A fitted model's guesses for known or invented materials (not simulated directly).

We ran ML-r2SCAN+rVV10 on a Td-MoTe₂ contact to 1L-MoSi₂N₄ and found that its work of adhesion W_adh for rigid separation is 0.27 J/m². When a Pd(111) contact to 1L-PtTe₂ is calculated with ML-r2SCAN+rVV10, the work of adhesion W_adh for rigid separation is 1.93 J/m². When an Ag(111) contact to 1L-α-In₂Se₃ (octahedral In down) is calculated with ML-r2SCAN+rVV10, the work of adhesion W_adh for rigid separation is 0.87 J/m². We ran ML-r2SCAN+rVV10 on a TiTe₂ contact to 1L-Bi₂Se₃ and found that its work of adhesion W_adh for rigid separation is 0.25 J/m². We ran ML-r2SCAN+rVV10 on monolayer WSSe (Se side down) on IrTe2 and found that its work of adhesion W_adh for rigid separation is 0.31 J/m². When monolayer α-In2Se3 (octahedral In down) on Pb(111) is calculated with ML-r2SCAN+rVV10, the work of adhesion W_adh for rigid separation is 0.52 J/m². We ran ML-r2SCAN+rVV10 on a Mo(110) contact to 1L-Bi₂Te₃ and found that its work of adhesion W_adh for rigid separation is 3.06 J/m². When a Pd(111) contact to 1L-InSe is calculated with ML-r2SCAN+rVV10, the work of adhesion W_adh for rigid separation is 1.16 J/m².